Surrogate-model predictions

Calculations on the Cr(110)/FeB-structured TiSi(110) interface with surrogate r2SCAN+rVV10 (remark: this method has passed no lab check, and failed one on pairs that react) yield a work of separation of 3.6 J/m².

Calculations on monoclinic Bi₂O₃(010) on monoclinic LaNbO₄(010) with surrogate r2SCAN+rVV10 yield a work of separation of 0.5 J/m².

Calculations on monoclinic Ni₃Sn₄(001) on orthorhombic KAuO₂(010) with surrogate r2SCAN+rVV10 (remark: this method failed a lab check: work of separation) yield a work of separation of 0.4 J/m².

With surrogate r2SCAN+rVV10, we obtain for spinel MgSc₂S₄(110) on cubic PbS(110) a work of separation of 0.6 J/m².

Calculations on cubic GaP(111)B on trigonal ZrS₂(0001) with surrogate r2SCAN+rVV10 yield a work of separation of 0.5 J/m².

Calculations on orthorhombic LaRh(010) on monoclinic Al₂O₃(100) with surrogate r2SCAN+rVV10 (remark: this method failed a lab check: work of separation) yield a work of separation of 0.6 J/m².

With surrogate r2SCAN+rVV10, we obtain for CuAu-I-type MnPt(110) on α-Ta(110) a work of separation of 4.7 J/m².

With surrogate r2SCAN+rVV10, we obtain for tetragonal Pd₄Se(001) on hexagonal Re(101̄1) a work of separation of 5.1 J/m².